Crystal  Symmetry  Theory  Result
Mo1 O5 S1  P4/n  ML-DFT (r2SCAN)  hole eff. mass 2.10 m_e
Bi2Sn3Te6 (bismuth tin telluride)  R-3m  ML-r2SCAN+rVV10  hole eff. mass 0.186 m_e
Li5La4Sn4O16F  R3  ML-DFT (r2SCAN)  hole eff. mass 4.0 m_e
Cd1 Cl1 O2 P1  Pnma  ML-DFT (r2SCAN)  hole eff. mass 2.29 m_e
B1 F5 Sn1  Cc  ML-r2SCAN+rVV10  hole eff. mass 3.13 m_e
Ge2MoO6  P42/mnm  ML-r2SCAN+U  hole eff. mass 5.2 m_e
Br3 Li2 Na1 O9  P2_12_12_1  ML-r2SCAN+rVV10  hole eff. mass 13.5 m_e
C9H11BO4  P-42m  ML-r2SCAN+rVV10  hole eff. mass 6.2 m_e
B2 Cr1 In1 O6  R-3  ML-r2SCAN+U  hole eff. mass 3.24 m_e
cadmium zirconate  Pna2_1  ML-DFT (r2SCAN)  hole eff. mass 4.3 m_e
As4 Cs1 O12 Tb1  P2_1  ML-DFT (r2SCAN)  hole eff. mass 15.2 m_e
Cu6 F24 Li1 Na3 Pd2  I422  ML-DFT (r2SCAN)  hole eff. mass 23.8 m_e
Ba2PbFe2F14  P2/c  ML-r2SCAN+U  hole eff. mass 16.5 m_e
UZrO5 (uranium zirconium oxide)  P222_1  ML-r2SCAN+U  hole eff. mass 2.63 m_e
F8 Mg3 O1  P-1  ML-r2SCAN+U  hole eff. mass 18.2 m_e
H20 N14 Ni1 O8  P-1  ML-r2SCAN+rVV10  hole eff. mass 10.1 m_e
B1 S3 V1  R-3c  ML-r2SCAN+U  hole eff. mass 1.57 m_e
CuHg2InSe4 (copper mercury indium selenide)  Cm  ML-HSE06 with spin-orbit coupling where it matters, averaged at 300 K, over all directions  ⟨mh*⟩ (HSE06) 0.59 m_e
As3 Cu4 Li1 O12  I-43m  ML-DFT (r2SCAN)  hole eff. mass 8.9 m_e
Nb2OF8  P2/c  ML-r2SCAN+rVV10  hole eff. mass 15.8 m_e
Hg1 O8 Sn1 Te2  C2/m  ML-r2SCAN+rVV10  hole eff. mass 2.57 m_e
As2 Ca6 Te3  R-3c  ML-r2SCAN+rVV10  hole eff. mass 0.53 m_e
tetragonal potassium hexafluoroantimonate(V)  P4_2/mcm  ML-DFT (r2SCAN)  hole eff. mass 11.4 m_e
Bi2BeO6 (bismuth beryllium oxide)  P2_12_12  ML-DFT (r2SCAN)  hole eff. mass 5.5 m_e
Cr2F7 (chromium fluoride)  Imma  ML-r2SCAN+U+rVV10  hole eff. mass 12.8 m_e
La2CuYS5 (lanthanum copper yttrium sulfide)  Pnma  ML-DFT (r2SCAN)  hole eff. mass 1.44 m_e
Ba9 Ge2 Ho6 O23 Ra3  P2  ML-r2SCAN+U  hole eff. mass 3.03 m_e
AuTiF6 (gold titanium fluoride)  P-1  ML-r2SCAN+U  hole eff. mass 17.7 m_e
BiIn7V8O28  C2  ML-DFT (r2SCAN)  hole eff. mass 10.5 m_e
As3 O5  P-1  ML-r2SCAN+U  hole eff. mass 2.84 m_e
Cs3Na2NpO6 (cesium sodium neptunium oxide)  C2/m  ML-DFT (r2SCAN)  hole eff. mass 4.0 m_e
Ba2TbInS5 (barium terbium indium sulfide)  Cmc2_1  ML-r2SCAN+rVV10  hole eff. mass 1.36 m_e